According to ML-r2SCAN+D3, amorphous As13Ge11S76 (remark: a learned potential made the glass) has a predicted energy gap excluding band tails of 2.34 eV.

According to ML-r2SCAN+rVV10, K2Zn2Al7P9 (space group P-1, no. 2) has a directionally averaged lattice thermal conductivity κ_l at 300 K for a monoisotopic composition (Peierls–Boltzmann equation, r2SCAN) of 3.23 W m-1 K-1.

At the ML-r2SCAN+rVV10 level, InGaN2(100) [Pmc21] [wurtzite (11-20)] deposited on CaMg2As2(0001) [P-3m1] (remark: this method failed a lab check) shows a work of interfacial separation of 1.68 J m-2.

At the ML-r2SCAN and r2SCAN+rVV10 level, Ba3TaAs3O (space group Pnma, no. 62) shows a static dielectric constant of 12.9.

At the ML-r2SCAN+rVV10 level, the Cr(110)/cubic perovskite-structured SrMoO3(110) interface (remark: this method failed a lab check) shows a work of separation (WoS) of 2.89 J m-2.

According to ML-r²SCAN, KY2AsRh2O8 (space group Cc) (at 300 K) has an isotopically pure lattice thermal conductivity of 2.52 W m-1 K-1.

At the ML-HSE06 + SOC level, GaAs/In0.1875Al0.75Ga0.0625P on InAs(001) (remark: this method failed a lab check) shows a conduction band discontinuity ΔE_c (positive if higher in In0.1875Al0.75Ga0.0625P) of 0.38 eV.

According to ML-r²SCAN, Sc6Se3S4 (space group Cm, no. 8) has a bulk modulus K of 79 GPa.

At the ML-r2SCAN+rVV10 level, Cu3VS4(110) [P-43m] deposited on AgYTe2(100) [P-421m] (remark: this method failed a lab check) shows a work of interfacial separation of 0.61 J m-2.

According to ML-r2SCAN+rVV10, a-Ca0.52Si0.48O1.48 (remark: a learned potential made the glass) has an E_form of -3.22 eV per atom.

At the ML-r2SCAN+rVV10 level, a-Nb0.82Ta0.18O2.5 (remark: a learned potential made the glass) shows a material density of 4.66 g cm⁻³.

At the ML-r2SCAN+rVV10 level, a Li7Ni3AlGe4(100) slab (space group P-43m, no. 215) shows a workfunction of 3.37 eV.

According to ML-r²SCAN, Mo4O11 (space group P2/c, no. 13) has a bulk modulus K of 85 GPa.

At the ML-r²SCAN level, a CaMgFe4O8(010) slab (space group Pmn21, no. 31) (from the bulk band edges) shows an ionisation energy of 6.17 eV.

At the ML-HSE level, CaRu(PO4)2 (space group C2/m, no. 12) shows a predicted electronic band gap of 2.24 eV.

According to ML-r²SCAN, a pair of Te_Bi and Bi_Te antisite defects in bismuth(III) telluride (Bi2Te3) (space group R-3m, no. 166) (charge: 0) has an energy required to interchange two atoms on nearby lattice sites of 1.88 eV.